ML estimates for possibly hypothetical materials:

an ML model of the study of a defect (r²SCAN, against HSE06's band edges) run on Hg2Ge2AsP3 [C2], H in an interstitial position (remark: further charges may be stable) finished: defect's formation energy in mid-gap, under the growth that favours it = 1.0 eV
ML-r²SCAN with HSE06 band edges run on chalcopyrite CdSiSb2, Si self-interstitial, at the defect's most favorable μ limit (remark: further charges may be stable) finished: formation energy with Fermi level in mid gap = 2.7 eV
an ML model of the study of a defect (r²SCAN+rVV10, against HSE06's band edges) run on V2O5 [C2/m], Si-on-vanadium substitution (remark: further charges may be stable) finished: defect's formation energy in mid-gap, under the growth that favours it = 2.5 eV
ML-r²SCAN with HSE06 band edges run on CrSi2 [P6_222], Pt-on-Si substitution, at the defect's most favorable μ limit (remark: further charges may be stable) finished: formation energy with Fermi level in mid gap = 2.3 eV
ML-r²SCAN with HSE06 band edges run on MgZnSi2As4 [I-4], Si on Mg's site, in the growth that favours it most (remark: further charges may be stable) finished: formation energy with Fermi level in mid gap = 1.4 eV
ML-r²SCAN with HSE06 band edges run on ScSe2 [C2/m], N-on-Se substitution, at the defect's most favorable μ limit (remark: further charges may be stable) finished: formation energy with Fermi level in mid gap = 2.6 eV
ML-r²SCAN with HSE06 band edges run on Si(SeO3)2 [P21/c], interstitial O, in the growth that favours it most (remark: further charges may be stable) finished: formation energy with Fermi level in mid gap = 2.1 eV
ML-r²SCAN with HSE06 band edges run on Ca4GeP4 [P4_2/nmc], Zn-on-Ca substitution, at the defect's most favorable μ limit (remark: further charges may be stable) finished: formation energy with Fermi level in mid gap = 1.6 eV
ML-r²SCAN+rVV10 with HSE06 band edges run on Ag2CdGeTe2Se2 [C2], Ga-on-Se substitution, at the defect's most favorable μ limit (remark: further charges may be stable) finished: formation energy with Fermi level in mid gap = 2.0 eV
an ML model of the study of a defect (r²SCAN, against HSE06's band edges) run on ZnSe [F-43m], H in an interstitial position (remark: further charges may be stable) finished: defect's formation energy in mid-gap, under the growth that favours it = 2.1 eV
ML-r²SCAN+rVV10 with HSE06 band edges run on Al16Si8Se7S [I-4], Mg-on-Se substitution, at the defect's most favorable μ limit (remark: further charges may be stable) finished: formation energy with Fermi level in mid gap = 2.7 eV
ML-r²SCAN with HSE06 band edges run on LiSiB [P6_3mc], Mg-on-Li substitution, at the defect's most favorable μ limit (remark: further charges may be stable) finished: formation energy with Fermi level in mid gap = 0.9 eV